Machine-learning estimates, not calculations

With ML-predicted r2SCAN+rVV10, we obtain for the Fd-3m LaNi₂(111)/Fm-3m Mg₂Si(110) interface (remark: this method failed a lab check: work of separation) a work of separation of 1.83 J/m².
With ML-predicted r2SCAN+rVV10, we obtain for Pm-3m TiRu(100) on Pnma Nb2C(100) a work of separation of 4.66 J/m².